ML-r2SCAN meta-GGA gives Cs₅Cu₂Br₆Cl in P4/mmm a predicted energy gap of 2.31 eV.
ML-r2SCAN meta-GGA gives Y₄TiN₅ in I4/m a resistivity ρ at 300 K of 40.5 μΩ-cm.
ML-r²SCAN+rVV10 gives glassy Hf₀.₅₇Zr₀.₃₅Al₀.₀₈Ox (remark: a learned potential made the glass) a volumetric mass density of 7.70 g/cc.
ML-r2SCAN meta-GGA gives a ScCu₂Ga/diamond (110) stack an interface energy per unit area of 3.42 J m-2.
ML-r2SCAN meta-GGA predicts that Ge as a dilute alloying solute in Ag in P6₃/mmc has a heat of solution with respect to the pure elemental solute of 0.40 eV.
ML-r2SCAN meta-GGA gives the Ba₂AgNSe(201) surface in P4/mmm an ionization potential (IP) of 2.70 eV.
ML-r2SCAN meta-GGA predicts that amorphous Ge48Te33Se19 (remark: a learned potential made the glass) has an ε_s of 27.8.
ML-r2SCAN meta-GGA predicts that YCu₂InO₄ in P3̄m1 has a shear modulus G of 35.7 GPa.
ML-r2SCAN meta-GGA gives the UVB₂(011) surface in Pnma a γ_surf of 2.61 J m-2.
ML-HSE06 with spin–orbit coupling gives the AlAs₀.₁₈₇₅P₀.₁₈₇₅Sb₀.₆₂₅–Mg₀.₃₁₂₅Cd₀.₆₈₇₅S heterointerface on AlAs₀.₇₅Sb₀.₂₅(001) (remark: this method failed a lab check) an E_c(Cd₀.₆₈₇₅Mg₀.₃₁₂₅S) - E_c(AlAs₀.₁₈₇₅P₀.₁₈₇₅Sb₀.₆₂₅) of -0.61 eV.
ML-r²SCAN, from the Fermi surface predicts that Nb₃In₄GaFe₂ in P4/mmm has a ⟨ω_p⟩ of 2.58 eV.
ML-r2SCAN meta-GGA predicts that a neutral fluorine-site vacancy (V_F) in Na₉Ho₈F₃₃ in P1 (F-rich limit) has an E_form of 6.45 eV.